ML-r2SCAN meta-GGA predicts that amorphous Si73Ti18Ta9 oxide (remark: a learned potential made the glass) has a predicted bandgap with tail states of 3.70 eV. ML-r2SCAN meta-GGA gives Ba3Ag2Ge9Se13 [Pc, No. 7] a predicted E_g of 1.25 eV. ML-r2SCAN meta-GGA predicts that Tm2SO6 [P42/mnm, No. 136] has an isotopically pure average lattice thermal conductivity at room temperature (r2SCAN, BTE) of 8.9 W/m-K. ML-r2SCAN meta-GGA predicts that the (001) surface of Sr2Pd3AuGa4 [P-4m2, No. 115] has a surface energy per unit area of 1.02 J m-2. ML-r2SCAN meta-GGA predicts that IrMg4Os2H13 [P63/mmc, No. 194] has an ε_s of 15.0. ML-r2SCAN meta-GGA gives Nb15In6Sn2 [C2/m, No. 12] a formation enthalpy of -0.10 eV per atom. ML-r2SCAN meta-GGA gives Sm3NbO4S3 [Pna21, No. 33] an average electron effective mass of 5.2 m_0. ML-r2SCAN+rVV10 predicts that CaAl2Se4 [Cccm, No. 66] has an isotopically pure average lattice thermal conductivity at room temperature (r2SCAN, BTE) of 2.34 W/m-K. ML-r2SCAN meta-GGA predicts that a dilute Mo dopant in Cu [Fm-3m, No. 225] has a solution energy relative to the elemental solute of 2.04 eV. ML-r2SCAN meta-GGA gives the (110) surface of Sc5TiPt6 [Immm, No. 71] a surface energy per unit area of 1.36 J m-2. ML-r2SCAN+rVV10 predicts that C14H30CuCl8O2S2 [P-1, No. 2] has an effective hole mass of 15.7 m_0. ML-r2SCAN meta-GGA predicts that TiMoAs4 [Cm, No. 8] has a Drude plasma energy ħΩ_p of 0.89 eV. ML-r2SCAN, quasi-harmonic to first order gives SrGe2 [I41/amd, No. 141] an α_V/3 at room temperature (r2SCAN) of 19.2 ppm/°C. ML-r2SCAN meta-GGA predicts that RbLiThO3 [Cmcm, No. 63] has an ε_s of 13.6. ML-r2SCAN meta-GGA predicts that Zn3Au on amorphous ZrO2 (remark: a learned potential made the glass; this method failed a lab check) has a WF_eff of 3.97 eV. ML-r2SCAN meta-GGA gives LaZnCd [P-62m] a ρ(300 K) of 89 uOhm cm.